Surrogate-model predictions

At the surrogate HSE06 level, La in place of one Hf atom paired with a F interstitial in monoclinic HfO2 shows a binding energy, neutral complex from neutral partners of 1.79 eV.

According to estimated HSE06, one F atom in place of a host As atom in the first coordination shell of the S-on-As substitution in zinc-blende GaAs has a pair binding energy (F_As(0) + S_As(+1) → F_As–S_As(+1)) of 0.54 eV.